Estimated by a model fitted to DFT

| compound | symmetry | case | functional | remark | result |
|---|---|---|---|---|---|
| silicon | - | Fe_i-N_i complex | surrogate HSE06 | shallow levels aren't counted | thermodynamic +1/0 level above the valence band 0.55 eV |
| diamond-cubic Ge | - | Mg on Ge's site next to interstitial O | ML-HSE06 | - | association energy for Mg_Ge(-2) + O_i(0) + 2 h⁺ → Mg_Ge–O_i(0) 0.51 eV |
| HfO2 | - | interstitial Co atoms with charge +1, polar orthorhombic | ML-estimated HSE06 | - | migration barrier 1.97 eV |
| monoclinic ZrO2 | - | one Cu atom in an interstitial position and one Cu atom in place of a host Zr atom side by side | ML-estimated HSE06 | shallow levels aren't counted | transition level above valence band (-1/-2) 3.24 eV |
| 4H-SiC | - | nearest-neighbour pair of a single K atom replacing C and the P_Si substitutional defect | ML-predicted HSE06 | - | pair binding energy for a Fermi level at the valence band's top -0.45 eV |
| BAs | F-43m | migration of interstitial Au, zinc-blende, charge +1 | ML-predicted HSE06 | - | rate-limiting migration barrier 1.24 eV |
| α-Al2O3 | - | Mo_Al-Cr_i pair | ML-HSE06 | shallow levels aren't counted | +1/0 level below the conduction band minimum 3.13 eV |
| quartz-type GeO$_{2}$ | - | defect pair of the vanadium interstitial and the manganese interstitial | ML-estimated DFT-HSE06 | shallow levels aren't counted | (0/+1) donor level above the valence band 4.26 eV |
| beta-Ga2O3 | C2/m | Li_Ga substitution next to interstitial Na | ML-estimated HSE06 | shallow levels aren't counted | location of ε(0/-1) above the valence band edge 1.08 eV |
| α-quartz SiO2 | P3221 | C atom occupying a Si site paired with Cd in place of one Si atom | ML-HSE06 | - | binding energy (positive if they attract) (between neutral defects) 1.51 eV |
| rutile TiO2 | - | Li_i defect paired with S occupying one O site at nearest-neighbour distance | ML-predicted HSE06 | - | binding energy evaluated at mid-gap 0 eV |
| wurtzite GaN | P63mc | F interstitial paired with interstitial Li | ML-estimated HSE06 | - | equilibrium binding energy at the conduction band's bottom 0.91 eV |
| C | Fd-3m | Au on C's site next to B on C's site | ML-HSE06 | - | binding energy with pair and constituents neutral 3.28 eV |
| bixbyite In2O3 | - | nearest-neighbor pair of a Na_i interstitial and molybdenum replacing an indium atom | ML-predicted HSE06 | - | complex binding energy with E_F at mid-gap -0.97 eV |
| Hf0.5Zr0.5O2 in hafnia's polar orthorhombic form, with Hf and Zr in alternate (001) planes | - | Hf_O-Cr_i complex | estimated HSE06 | shallow levels aren't counted | transition level above valence band (+4/+3) 3.09 eV |
| cubic ZnS | - | single Re atom replacing Zn in the first coordination shell of Ag at a site normally held by Zn | surrogate HSE06 | shallow levels aren't counted | position of the +1/0 level above the VBM 1.06 eV |